Rough figures, taken from calculations and perturbed at random.

The approximate PBE0 E(+/0) - E_VBM for substitutional Y on the Al site complexed with substitutional N on the O site in α-alumina (R-3c) is about 1.48 eV.
For reference, the approximate r2SCAN meta-GGA migration barrier in all three dimensions for Zr migration by the vacancy mechanism in W (Im-3m, bcc, on W's site, paired with a vacancy of W) is 1.7 eV.
Evaluating the binding energy (positive if bound) for neutral pair from neutral constituents for substitutional Ge on the Al site complexed with substitutional Ge on the Al site in α-alumina with approximate HSE06 hybrid DFT gives 1.9 eV.
The approximate HSE06 hybrid DFT data give the metastable E_CBM - E(-/2-) for a Sc monovacancy complexed with substitutional Si on the Sc site in cubic scandium oxide as about 3.82 eV.
The predicted lowest obtained energy ΔE_min at 3.22 Å defect spacing and charge +1, measured from the closest-pair configuration for F on O's site next to Ga on Al's site in alpha-Al2O3 (R-3c), using approximate r2SCAN meta-GGA, is 0.0 eV.
For a system consisting of Ga on Si's site next to Sb on Si's site in diamond cubic Si (Fd-3m), the approximate HSE06 hybrid DFT binding energy (positive if bound) for neutral pair from neutral constituents is about 2.39 eV.
For a system consisting of a film of Pm-3m ScF₃(100) on I4/m Ga₂Te₅(121), the approximate r2SCAN+rVV10 with HSE06 band edges band offset VBM(ScF₃) − VBM(Ga₂Te₅) is -5.6 eV.
Question: For substitutional Si on the B site complexed with substitutional Al on the B site in h-boron nitride (P6₃/mmc), what is the E(+/0) - E_VBM in approximate PBE0? Answer: about 3.7 eV.
Applied to the N self-interstitial complexed with substitutional Sc on the Al site in aluminum nitride, approximate HSE06 hybrid DFT gives the binding energy (positive if bound) for neutral pair from neutral constituents as about 0.9 eV.
In this work, the metastable E(2+/+) - E_VBM for interstitial F complexed with substitutional Ge on the Ga site in gallium nitride at the approximate r2SCAN meta-GGA level is about -0.91 eV.
The table lists the approximate r2SCAN+rVV10 with HSE06 band edges band offset VBM(BaTiO₃) − VBM(RuSi) for a film of Amm2 BaTiO₃(010) on P2₁3 RuSi(110) as about -3.5 eV.
Evaluating the energy to transfer the dopant from the In₀.₅Al₀.₅P interior to the interface for Cd in place of Al, Ga or In at the interface of In0.5Al0.5P on In0.5Ga0.5P(001) (1.55×10¹⁴ per cm²) with approximate HSE06 hybrid DFT gives about -0.02 eV.
Estimated binding energy (positive if bound) for (B(Si)-P(Si))× formed from B(Si)′ + P(Si)• for substitutional P on the Si site complexed with substitutional B on the Si site in zinc-blende Si₀.₅Ge₀.₅ (an ordered alloy) (remark: B_Si–P_Si(0) can rearrange into a lower defect; B_Si(-1) can rearrange into a lower defect; P_Si(+1) can rearrange into a lower defect) (approximate HSE06 hybrid DFT): about 0.39 eV.
According to approximate r2SCAN meta-GGA, the metastable E(+/0) - E_VBM for interstitial H complexed with substitutional C on the O site in beta-gallium oxide equals about 1.59 eV.
Applied to Ag migration by the vacancy mechanism in Co (P63/mmc, hcp, on Co's site, paired with a vacancy of Co), approximate r2SCAN meta-GGA gives the migration barrier in the (0 0 1) plane as 1.4 eV.
In this work, the partitioning energy (bulk Si₀.₇₅Ge₀.₂₅ minus bulk Si) for Br_i at the Si₀.₇₅Ge₀.₂₅/Si(110) heterointerface (1.19×10¹⁴ per cm²) (remark: another sort of site lies lower; the alloy is an ordered stand-in) at the approximate r2SCAN meta-GGA level is -0.12 eV.
Using approximate r2SCAN meta-GGA, we find that the maximum saddle-point energy of jumps in which the solute moves for V(Al)-mediated Pd(Al) diffusion in aluminum is 0.89 eV.
Using approximate r2SCAN meta-GGA, we find that the activation barrier for 3D migration (upper bound) for interstitial Hf diffusion in wurtzite beryllium oxide (q = +4) is about 2.22 eV.
